Surrogate-model predictions

- alpha-Al2O3, Ag on Al's site next to a vacancy of O: surrogate HSE06 complex binding energy, Ag_Al(-1) + v_O(+2) → Ag_Al–v_O(+1) 2.06 eV
- HfZrO4 (space group Pc), F on O's site next to S on O's site, an ordered alloy: ML-estimated HSE06 binding energy (attraction positive) for F_O(+1) + S_O(+6) → F_O–S_O(+7) -0.68 eV
- o-HfO2 (space group Pca21), interstitial Mn and the V_O defect side by side: ML-HSE06 binding energy (Fermi level at mid-gap) 0.49 eV
- 3C-SiC (space group F-43m), interstitial N atom with Sb substituting for C as its nearest neighbour: surrogate HSE06 binding energy of the neutral pair 0.96 eV
- zinc-blende GaAs, O on the As site paired with W replacing a Ga atom: surrogate HSE06 binding energy (positive if they attract) (O_As(-1) + W_Ga(0) → O_As–W_Ga(-1)) 1.04 eV
- bixbyite In2O3 (space group Ia-3), vacancy of O next to interstitial Fe: surrogate HSE06 binding energy of the +2 complex 0.5 eV
- wurtzite GaN (space group P63mc), Sn_Ga substitutional defect paired with the Ba-on-Ga substitution at nearest-neighbour distance: ML-estimated HSE06 complex binding energy for total charge +2 -0.24 eV
- β-Si3N4, Cd_Si-Re_Si pair: surrogate HSE06 fixed-charge binding energy for Cd_Si(-2) + Re_Si(0) → Cd_Si–Re_Si(-2) 0.3 eV